Estimates for ideal, clean interfaces

{"formula": "cubic NdSe (100)/orthorhombic KAuO2 (010) interface", "xc": "surrogate r2SCAN+rVV10", "remark": "this method failed a lab check: work of separation", "work of separation W_sep [J/m2]": 0.37}
{"formula": "R-3m Bi(01-12) on Im-3m Li(110)", "xc": "surrogate r2SCAN+rVV10", "work of separation W_sep [J/m2]": 1.4}
{"formula": "Pm-3m Pd3Sn(100) on Pnma GeSe(100)", "xc": "surrogate r2SCAN+rVV10", "remark": "this method failed a lab check: work of separation", "work of separation W_sep [J/m2]": 1.92}
{"formula": "Fm-3m LaS(100) on I-42m Ag2BaGeS4(110)", "xc": "surrogate r2SCAN+rVV10", "remark": "this method failed a lab check: work of separation", "work of separation W_sep [J/m2]": 1}
{"formula": "Fm-3m TiN(100) on R-3m KPrS2(0001)", "xc": "surrogate r2SCAN+rVV10", "remark": "this method failed a lab check: work of separation", "work of separation W_sep [J/m2]": 0.26}
{"formula": "Pm-3m SrTl(110) on P4/mmm BaNb4O6(100)", "xc": "surrogate r2SCAN+rVV10", "work of separation W_sep [J/m2]": 1.84}
{"formula": "Au(001) on Zr-ended SrZrO3(101) (orthorhombic perovskite structure)", "xc": "surrogate r2SCAN+rVV10", "remark": "this method failed a lab check: a work of adhesion's change between two substrates", "work of separation W_sep [J/m2]": 1.12}
{"formula": "Pt(001) on LaGaO3(010) (orthorhombic perovskite structure)", "xc": "surrogate r2SCAN+rVV10", "remark": "this method failed a lab check: a work of adhesion's change between two substrates", "work of separation W_sep [J/m2]": 2.19}
{"formula": "P4/mmm Sr2Nb5O9(001) on Pnma CuSbS2(001)", "xc": "surrogate r2SCAN+rVV10", "remark": "this method failed a lab check: work of separation", "work of separation W_sep [J/m2]": 1.25}
{"formula": "hexagonal AuSn (0001)/orthorhombic V2B3 (111) interface", "xc": "surrogate r2SCAN+rVV10", "work of separation W_sep [J/m2]": 2.48}
{"formula": "hexagonal MoC (10-10)/orthorhombic PtGeSe (010) interface", "xc": "surrogate r2SCAN+rVV10", "remark": "this method failed a lab check: work of separation", "work of separation W_sep [J/m2]": 1.38}
{"formula": "CrB-type NiB (111)/hexagonal Mo2GaC (0001) interface", "xc": "surrogate r2SCAN+rVV10", "work of separation W_sep [J/m2]": 4.94}
{"formula": "cubic YPt3 (100)/full-Heusler Co2FeAl (100) interface", "xc": "surrogate r2SCAN+rVV10", "work of separation W_sep [J/m2]": 5.44}
{"formula": "A15 Cr3Si (100)/hexagonal LaZn5 (0001) interface", "xc": "surrogate r2SCAN+rVV10", "work of separation W_sep [J/m2]": 3.62}
{"formula": "face-centered cubic Au (100)/monoclinic Ta2Se3 (10-1) interface", "xc": "surrogate r2SCAN+rVV10", "work of separation W_sep [J/m2]": 0.93}
{"formula": "orthorhombic CsS (101)/tetragonal ZnSnAs2 (110) interface", "xc": "surrogate r2SCAN+rVV10", "work of separation W_sep [J/m2]": 0.42}
{"formula": "cubic Yb (111)/orthorhombic Zr2Se (110) interface", "xc": "surrogate r2SCAN+rVV10", "work of separation W_sep [J/m2]": 1.76}
{"formula": "fluorite-type PtIn2 (111)/loellingite FeAs2 (001) interface", "xc": "surrogate r2SCAN+rVV10", "remark": "this method failed a lab check: work of separation", "work of separation W_sep [J/m2]": 1.79}
{"formula": "hexagonal PtSb (10-10)/hexagonal LaSeF (10-14) interface", "xc": "surrogate r2SCAN+rVV10", "remark": "this method failed a lab check: work of separation", "work of separation W_sep [J/m2]": 0.64}
{"formula": "face-centered cubic Rh (111)/cubic YPd3 (110) interface", "xc": "surrogate r2SCAN+rVV10", "work of separation W_sep [J/m2]": 3.55}
{"formula": "P63/mmc Sr(10-11) on I4/mcm Fe2B(101)", "xc": "surrogate r2SCAN+rVV10", "work of separation W_sep [J/m2]": 2.12}
{"formula": "hexagonal MoC (10-11)/orthorhombic HfSi (210) interface", "xc": "surrogate r2SCAN+rVV10", "work of separation W_sep [J/m2]": 3.14}
{"formula": "rhombohedral Ni3S2 (01-12)/orthorhombic Al2TiO5 (010) interface", "xc": "surrogate r2SCAN+rVV10", "remark": "this method failed a lab check: work of separation", "work of separation W_sep [J/m2]": 0.96}
{"formula": "hexagonal close-packed Os (0001)/B35 CoSn (0001) interface", "xc": "surrogate r2SCAN+rVV10", "work of separation W_sep [J/m2]": 5.51}
{"formula": "Fm-3m PbS(110) on P4/nmm LaCuOSe(100)", "xc": "surrogate r2SCAN+rVV10", "work of separation W_sep [J/m2]": 0.72}
{"formula": "tetragonal Hf3Si2 (100)/MgCu2-type YNi2 (100) interface", "xc": "surrogate r2SCAN+rVV10", "work of separation W_sep [J/m2]": 4}
{"formula": "scheelite-type CaWO4 (001)/tetragonal CaO2 (001) interface", "xc": "surrogate r2SCAN+rVV10", "work of separation W_sep [J/m2]": 0.49}
{"formula": "TiSi2 (001) (Cmcm)/cementite-type Cr3C (001) interface", "xc": "surrogate r2SCAN+rVV10", "work of separation W_sep [J/m2]": 4.68}
{"formula": "Fm-3m NbN(100) on Fm-3m LaP(100)", "xc": "surrogate r2SCAN+rVV10", "remark": "this method failed a lab check: work of separation", "work of separation W_sep [J/m2]": 1.19}
{"formula": "tetragonal TiAl3 (112)/monoclinic BiO2 (100) interface", "xc": "surrogate r2SCAN+rVV10", "remark": "this method failed a lab check: work of separation", "work of separation W_sep [J/m2]": 4.22}
{"formula": "orthorhombic PtO2 (010)/orthorhombic CaTiO3 (100) interface", "xc": "surrogate r2SCAN+rVV10", "work of separation W_sep [J/m2]": 1.9}
{"formula": "rhombohedral BiI3 (01-12)/tetragonal BaSe3 (100) interface", "xc": "surrogate r2SCAN+rVV10", "work of separation W_sep [J/m2]": 0.51}